Surrogate-model predictions

Formula; Functional; Remark; Result
I-42d CuInTe₂(103) deposited on Pnma CaSc₂O₄(100); ML-predicted r2SCAN+rVV10; -; separation work 0.69 J/m²
Na₂O(111)–Nb(110) interface; ML-predicted r2SCAN+rVV10; this method failed a lab check: a work of adhesion's change between two substrates; ideal work of separation (W_sep) 0.41 J/m²
Fm-3m ZrN(100) deposited on P3₁21 IrGe₄(0001); ML-predicted r2SCAN+rVV10; -; separation work 2.03 J/m²
Fm-3m HgPo(100) deposited on Cmcm HfSi₂(010); ML-predicted r2SCAN+rVV10; -; separation work 2.3 J/m²
Pm-3m Ni3Si(111) on P-3m1 Li2CeP2(0001); ML-predicted r2SCAN+rVV10; this method failed a lab check: work of separation; separation work 1.45 J/m²
Pm-3n Nb₃Ge(100) deposited on Pa-3 FeS₂(100); ML-predicted r2SCAN+rVV10; this method failed a lab check: work of separation; separation work 3.46 J/m²
Immm LiC(112) deposited on P4/nmm LaCuOSe(100); ML-predicted r2SCAN+rVV10; -; separation work 0.75 J/m²
P6₃mc CdSe(0001)A deposited on R-3c Al₂O₃(0001); ML-predicted r2SCAN+rVV10; -; separation work 0.61 J/m²
Pmmn RuB₂(001) deposited on P6/mmm VB₂(10-12); ML-predicted r2SCAN+rVV10; -; separation work 4.16 J/m²
P3₁21 GaPO₄(0001) deposited on R-3 NiTiO₃(0001); ML-predicted r2SCAN+rVV10; -; separation work 2.46 J/m²
Pnma Fe3C(010) on P6/mmm LaZn5(11-21); ML-predicted r2SCAN+rVV10; -; separation work 3.23 J/m²
I4₁md TaAs(103) deposited on Immm K₂PtS₂(011); ML-predicted r2SCAN+rVV10; this method failed a lab check: work of separation; separation work 0.43 J/m²
Pnma Pd₃B(001) deposited on Pnma GdAlO₃(001); ML-predicted r2SCAN+rVV10; this method failed a lab check: work of separation; separation work 2.1 J/m²
I4/mmm In(001) deposited on Ibam V₆Si₅(010); ML-predicted r2SCAN+rVV10; -; separation work 2.17 J/m²
Fddd TiSi₂(010) deposited on P4/mmm Ca₃BN₃(110); ML-predicted r2SCAN+rVV10; this method failed a lab check: work of separation; separation work 1.75 J/m²
Fm-3m VN(100) deposited on Cmcm ScSi(010); ML-predicted r2SCAN+rVV10; -; separation work 2.06 J/m²
I4₁/amd Mo₂N(100) deposited on P6/mmm NdGa₂(10-11); ML-predicted r2SCAN+rVV10; -; separation work 2.61 J/m²
P4₁32 Ta₃Al₂C(100) deposited on F-43m BP(100); ML-predicted r2SCAN+rVV10; this method failed a lab check: work of separation; separation work 3.55 J/m²
P-3m1 La2O3(0001) on R-3m NaYS2(10-11); ML-predicted r2SCAN+rVV10; -; separation work 0.92 J/m²
Im-3m Fe(110) on I4/mmm Bi2O2Se(103); ML-predicted r2SCAN+rVV10; this method failed a lab check: work of separation; separation work 2.04 J/m²
P6₃/mmc TiSe(10-10) deposited on Fd-3m PrPt₂(111); ML-predicted r2SCAN+rVV10; -; separation work 1.91 J/m²
Fm-3m Pd(110) deposited on Fd-3m PrPt₂(111); ML-predicted r2SCAN+rVV10; -; separation work 4.07 J/m²
Ca(111) on Mo2C(101) (ζ-Fe2N structure); ML-predicted r2SCAN+rVV10; this method has passed no lab check, and failed one on pairs that react; ideal work of separation (W_sep) 2.43 J/m²
Pm-3m YPt₃(111) deposited on Pmmn Ag₃Sn(001); ML-predicted r2SCAN+rVV10; -; separation work 2.62 J/m²
P-62m Pt2Ge(11-21) on P63/mmc Cr2AlC(0001); ML-predicted r2SCAN+rVV10; -; separation work 4.38 J/m²
Pm-3m ScRh3(100) on Fdd2 Ag2O3(010); ML-predicted r2SCAN+rVV10; this method failed a lab check: work of separation; separation work 8.37 J/m²
P63/mmc Ru(0001) on Im-3m Ra(100); ML-predicted r2SCAN+rVV10; -; separation work 1.72 J/m²
P4/mbm KAlF₄(001) deposited on Fd-3m ZnAl₂S₄(100); ML-predicted r2SCAN+rVV10; -; separation work 0.22 J/m²
Fm-3m Cs₂TeBr₆(100) deposited on Fm-3m LiF(100); ML-predicted r2SCAN+rVV10; -; separation work 0.13 J/m²
MoSi-terminated Mo₃Si(001)–CuZn(110) interface; ML-predicted r2SCAN+rVV10; this method has passed no lab check, and failed one on pairs that react; ideal work of separation (W_sep) 3.18 J/m²
Im-3m Fe(110) deposited on C2/m NbTe₂(20-1); ML-predicted r2SCAN+rVV10; -; separation work 1.75 J/m²
R-3m Ti5Al2C3(0001) on Pm-3m LaMg(111); ML-predicted r2SCAN+rVV10; -; separation work 2.23 J/m²